rhombohedral TlRbPb$_2$Cl$_6$ in #146
functional: ML-r2SCAN+rVV10 shifted to the HSE06 gap
estimated onset above band gap: 0.083 eV

C19H15NO4 in P-1
functional: ML-r2SCAN+rVV10 shifted to the HSE06 gap
estimated onset above band gap: 0.048 eV

monoclinic K$_2$CeMgS$_4$ in #10
functional: ML-r2SCAN+rVV10 shifted to the HSE06 gap
estimated onset above band gap: 0.263 eV

MoO2(SeO3) in P-1
functional: ML-r2SCAN+rVV10 shifted to the HSE06 gap
estimated onset above band gap: 0.133 eV

trigonal ThTeS in #162
functional: ML-r2SCAN+rVV10 shifted to the HSE06 gap
estimated onset above band gap: 0.555 eV

cubic Li$_6$SrBr$_8$ in #225
functional: ML-r2SCAN+rVV10 shifted to the HSE06 gap
estimated onset above band gap: 0.063 eV

Cs2AgHgPS6 in P4/nmm
functional: ML-r2SCAN+rVV10 shifted to the HSE06 gap
estimated onset above band gap: 0.350 eV

C9F14CdN3NaO10 in P-1
functional: ML-r2SCAN+rVV10 shifted to the HSE06 gap
estimated onset above band gap: 0.032 eV

tetragonal Sc$_2$ZnMnO$_6$ in #99
functional: ML-r2SCAN+U shifted to the HSE06 gap
estimated onset above band gap: 0.328 eV

SrCdI4 in C2/m
functional: ML-r2SCAN shifted to the HSE06 gap + SOC
estimated onset above band gap: 0.220 eV

orthorhombic PuBr$_2$F$_2$ in #65
functional: ML-r2SCAN+rVV10 shifted to the HSE06 gap
estimated onset above band gap: 0.213 eV

tetragonal BiSnCl$_7$ in #88
functional: ML-r2SCAN shifted to the HSE06 gap + SOC
estimated onset above band gap: 0.080 eV

rhombohedral Rb$_2$Ti(IO$_3$)$_6$ in #148
functional: ML-r2SCAN shifted to the HSE06 gap
estimated onset above band gap: 0.055 eV

triclinic C$_{16}$H$_9$MnO$_6$ in #2
functional: ML-r2SCAN+rVV10 shifted to the HSE06 gap
estimated onset above band gap: 0.033 eV

monoclinic Ba$_2$CoO$_3$Br in #11
functional: ML-r2SCAN+U shifted to the HSE06 gap
estimated onset above band gap: 0.080 eV

tetragonal Tl$_2$AlCrF$_6$ in #139
functional: ML-r2SCAN+U shifted to the HSE06 gap
estimated onset above band gap: 0.572 eV

tetragonal CsRaMgZnCl$_9$ in #122
functional: ML-r2SCAN+rVV10 shifted to the HSE06 gap
estimated onset above band gap: 0.048 eV

monoclinic Dy$_5$Si$_2$BO$_{13}$ in #11
functional: ML-r2SCAN shifted to the HSE06 gap
remark: 4f levels left out
estimated onset above band gap: 0.251 eV

C14H15NO2S in P-1
functional: ML-r2SCAN shifted to the HSE06 gap + SOC
estimated onset above band gap: 0.045 eV

trigonal Ca$_2$SrH$_6$ in #164
functional: ML-r2SCAN shifted to the HSE06 gap
estimated onset above band gap: 1.068 eV

Hf2ZrSe2S4 in R-3m
functional: ML-r2SCAN+rVV10 shifted to the HSE06 gap
estimated onset above band gap: 0.893 eV

monoclinic BaCr$_2$S$_4$ in #10
functional: ML-r2SCAN shifted to the HSE06 gap
estimated onset above band gap: 0.404 eV

triclinic silver dichloride in #2
functional: ML-r2SCAN+rVV10 shifted to the HSE06 gap
estimated onset above band gap: 0.075 eV

monoclinic Rb$_2$Pu$_2$MgCr$_3$Cl$_{16}$ in #14
functional: ML-r2SCAN+U+rVV10 shifted to the HSE06 gap
estimated onset above band gap: 0.052 eV